LaNiAuGa2 (P4/nmm) by ML-r2SCAN -> visible transmittance T_vis at a film thickness of 10 nm 31.3 %
CaAuZnAl2 (I4mm) by ML-r2SCAN -> visible transmittance T_vis at a film thickness of 10 nm 24.5 %
AgCoSe2 (P2_1/m) by ML-r2SCAN -> visible transmittance T_vis at a film thickness of 10 nm 30.7 %
Ba2Al3Sn (Fmmm) by ML-r2SCAN -> visible transmittance T_vis at a film thickness of 10 nm 32.9 %
La2MgPt2Zn3 (Cm) by ML-r2SCAN -> visible transmittance T_vis at a film thickness of 10 nm 23.4 %
CaAu2Ge (Pnma) by ML-r2SCAN -> visible transmittance T_vis at a film thickness of 10 nm 24.3 %
LaCoPdAs2 (I-4m2) by ML-r2SCAN -> visible transmittance T_vis at a film thickness of 10 nm 30.9 %
BaCo2Ni2 (Cmmm) by ML-r2SCAN -> visible transmittance T_vis at a film thickness of 10 nm 24.5 %
LaGeTh (P-6m2) by ML-r2SCAN -> visible transmittance T_vis at a film thickness of 10 nm 19.7 %
Sr3Hf4Cu4Bi (P3m1) by ML-r2SCAN -> visible transmittance T_vis at a film thickness of 10 nm 31.4 %
ZrRh4 (I4/m) by ML-r2SCAN -> visible transmittance T_vis at a film thickness of 10 nm 11.9 %
Ra3Ru2O9 (R-3c) by ML-r2SCAN -> visible transmittance T_vis at a film thickness of 10 nm 61.5 %
Hf2SnCdTe2 (P-4m2) by ML-r2SCAN -> visible transmittance T_vis at a film thickness of 10 nm 30.6 %
TiPd2Au3 (Imm2) by ML-r2SCAN -> visible transmittance T_vis at a film thickness of 10 nm 13.8 %
Sc2SbS (P6_3/mmc) by ML-r2SCAN -> visible transmittance T_vis at a film thickness of 10 nm 36.0 %
V4Si41 (F-43m) by ML-r2SCAN -> visible transmittance T_vis at a film thickness of 10 nm 28.9 %